{"compound": "amorphous In57Al28Zr15 oxide", "method": "ML-r²SCAN+rVV10", "remark": "a learned potential made the glass", "material density [g/cm^3]": 5.73}
{"compound": "bismuth (011̄2) contact to monolayer bismuth oxybromide", "method": "ML-r²SCAN+rVV10 with HSE06 band edges", "remark": "this method failed a lab check", "Schottky barrier to the conduction band [eV]": -0.34}
{"compound": "cubic Tl₃NbS₄", "space_group": "P4̄3m", "system": "Tlᵢ defect", "method": "ML-HSE06", "remark": "further charges may be stable", "(+1/0) charge transition level above the VBM [eV]": 2.34}
{"compound": "interface between scandium (0001) and magnesium orthosilicate (100) (olivine type)", "method": "ML-r²SCAN+rVV10", "remark": "this method failed a lab check", "ideal work of separation [J/m2]": 1.48}
{"compound": "Sc7Ta18Co7Si3", "space_group": "C2/m", "method": "ML-GGA-PBEsol", "G-modulus [GPa]": 70}
{"compound": "hexagonal Hf₆Ga₂B", "space_group": "P6̄2m", "method": "ML-r²SCAN", "electron-phonon resistivity at 300 K [μΩ cm]": 53}
{"compound": "Hg3Ca4O6(OH)S", "space_group": "P21/c", "method": "ML-HSE06", "predicted band gap Eg [eV]": 2.94}
{"compound": "Ca6Au5As", "space_group": "Immm", "method": "ML-HSE06", "predicted band gap Eg [eV]": 0.00}
{"compound": "rhombohedral InCrF₆", "space_group": "R3̄", "method": "ML-r²SCAN0", "static dielectric constant ε0": 5.31}
{"compound": "Mg(0001) on LiTaO3(11−20) (lithium niobate structure)", "method": "ML-r²SCAN+rVV10", "remark": "this method failed a lab check", "ideal work of separation [J/m2]": 1.04}
{"compound": "cubic Ti₃ReC₄", "space_group": "Pm3̄m", "method": "ML-r²SCAN", "G-modulus [GPa]": 217}
{"compound": "cubic Pt₄InGa", "space_group": "F4̄3m", "method": "ML-r²SCAN", "G-modulus [GPa]": 43.5}
{"compound": "rhombohedral NaLi₂TlF₆", "space_group": "R3", "system": "Fᵢ defect", "method": "an ML model of the study of a defect (r²SCAN, against HSE06's band edges)", "remark": "further charges may be stable", "ΔEf of the defect at midgap under optimal growth conditions for its formation [eV]": 1.85}
{"compound": "amorphous Si81Lu19 oxide", "method": "ML-r²SCAN", "remark": "a learned potential made the glass", "ε(0)": 5.43}
{"compound": "NbPtSi/AlGaAs₂ (110) metal-semiconductor junction", "method": "ML-r²SCAN", "interface energy per unit area [J/m2]": 1.24}
{"compound": "(NH4)(N3)", "space_group": "Pmna", "method": "ML-r²SCAN+rVV10", "effective mass of electrons [m_e]": 1.53}
{"compound": "orthorhombic samarium(III) sulfide (Sm₂S₃)", "space_group": "Immm", "system": "(103) facet", "method": "ML-r²SCAN+rVV10", "remark": "4f levels left out", "valence band maximum below the vacuum level [eV]": 5.65}
{"compound": "orthorhombic V₂As", "space_group": "Pnma", "system": "one arsenic and one vanadium atom with their lattice sites swapped, charge: 0", "method": "ML-r²SCAN", "antisite pair formation energy (nearby sites) [eV]": 3.86}
{"compound": "Sr15Y6Lu10Al4S45", "space_group": "R32", "method": "ML-r²SCAN", "remark": "without LO-TO splitting", "top zone-centre optical mode [cm⁻¹]": 477}
{"compound": "Bi4Te3S3", "space_group": "Cm", "method": "ML-r²SCAN+rVV10", "direction-averaged coefficient of linear thermal expansion (CLTE) at 300 K [×10⁻⁶ K⁻¹]": 13.7}
{"compound": "iron distannide (110) [I4/mcm] grown on Bi₄Se₃ (0001) [R3̄m]", "method": "ML-r²SCAN+rVV10", "remark": "this method failed a lab check", "ideal work of separation [J/m2]": 0.78}
{"compound": "rhombohedral ZrNbNi₂Sn₂", "space_group": "R3m", "method": "ML-r²SCAN", "electronic contribution to the dielectric constant": 20.6}
{"compound": "YMgInS4", "space_group": "P4122", "method": "ML-r²SCAN+rVV10", "predicted band gap Eg [eV]": 1.87}
{"compound": "rhombohedral dicalcium nitride (Ca₂N)", "space_group": "R3̄m", "method": "ML-r²SCAN+D4", "E_f [eV atom⁻¹]": -0.90}